Hf3CBi [Pm-3m] was studied in ML-r2SCAN+rVV10, where its bulk modulus equals 143 GPa.

Within ML-DFT-r2SCAN, iridium ditelluride/InAlAs2(110) is found to have an interface energy of 0.57 J/m².

Ca in Cu at 750 K was studied in ML-DFT-r2SCAN, where its free energy of segregation to grain boundaries equals -1.34 eV.

GaAs0.25Sb0.75/In0.25Al0.6875Ga0.0625As on In0.2Ga0.8As(001) was studied in ML-HSE06 + SOC (remark: this method failed a lab check), where its electron barrier from the first layer into the second equals 0.05 eV.

amorphous Y82Hf18 oxide was studied in ML-r2SCAN with HSE06's shift (remark: a learned potential made the glass; this method failed a lab check), where its estimated Tauc gap equals 5.33 eV.

Within ML-r2SCAN+rVV10, Zr14Y11.8Ba8Si4.2O62 glass (remark: a learned potential made the glass) is found to have a Young's modulus of 88 GPa.

Within ML-DFT-r2SCAN, ZrGe on diamond(111) is found to have an interface energy of 2.92 J/m².

Al29.5Si5.7P2.6O62.2 glass was studied in ML-DFT-r2SCAN (remark: a learned potential made the glass), where its static dielectric constant equals 7.23.

cesium hexachloroplumbate(IV) (111) on a La2Pd2O5(100) substrate was studied in ML-r2SCAN+rVV10 (remark: this method failed a lab check), where its work of separation equals 0.88 J/m².

Within ML-DFT-r2SCAN, Ba8Ge5W2O24 [Cc] is found to have a formation energy of -2.65 eV per atom.

Within an ML model of a dielectric-dependent hybrid + SOC, Ca0.5Sr0.5SnO3/LaIn0.75Al0.25O3, strained to PbSnO3 (001) (remark: this method failed a lab check) is found to have an electron barrier from the first layer into the second of 1.72 eV.

a BaPtZn2Ge(112) slab [I4mm] was studied in ML-DFT-r2SCAN, where its adsorption energy of H2O by r2SCAN equals -0.70 eV.

a film of Ta2Se3(10-1) on cubic gallium nitride (111)A was studied in ML-r2SCAN+rVV10 with HSE06 band edges (remark: this method failed a lab check), where its electron barrier equals 0.49 eV.

Within ML-DFT-r2SCAN, glassy manganese-cobalt-boron (45 at.% Mn, 26 at.% Co and 29 at.% B) (remark: a learned potential made the glass) is found to have a formation energy of -0.06 eV/atom.

Within an ML model of a dielectric-dependent hybrid + SOC, LaIn0.25Sc0.75O3/lead zirconate, strained to Ba0.5Pb0.5TiO3 (001) (remark: this method failed a lab check) is found to have a hole barrier from the first layer into the second of -0.80 eV.

Within ML-r2SCAN+rVV10, monolayer Bi2Se3 on W(111) is found to have a unrelaxed work of separation of 4.62 J/m².

YHf2Cu3 [C2/c] was studied in ML-DFT-r2SCAN, where its plasma frequency equals 2.53 eV.

Antisite Al on the In sublattice (AlIn) in InAl3O6 [P-1] was studied in ML-r2SCAN with HSE06 band edges (remark: further charges may be stable), where its transition level above valence band (+1/0) equals 0.89 eV.

Within ML-r2SCAN+rVV10, BaNbO3(110) on an aluminum phosphide (111)A substrate, fit 3 (remark: this method failed a lab check) is found to have a work of separation of 1.66 J/m².

dimolybdenum nitride/AlGaAs2(001) was studied in ML-DFT-r2SCAN, where its interface energy equals 1.10 J/m².

Within ML-DFT-r2SCAN, Y10Bi3Te3 [P-62m] is found to have an estimated band gap of 0.00 eV.

BaMg2Cl6 [P-31m] was studied in ML-DFT-HSE06, where its electronic permittivity equals 2.65.

Within ML-r2SCAN with hybrid band edges, a film of amorphous Tm0.7Ti0.3O1.41N0.16 on gallium nitride (remark: a learned potential made the glass; this method failed a lab check; 4f levels left out) is found to have an electron barrier of 1.15 eV.

P42/mnm FeF2(101) on R-3 YI3(0001) was studied in ML-r2SCAN+rVV10 (remark: this method failed a lab check), where its work of separation equals 0.31 J/m².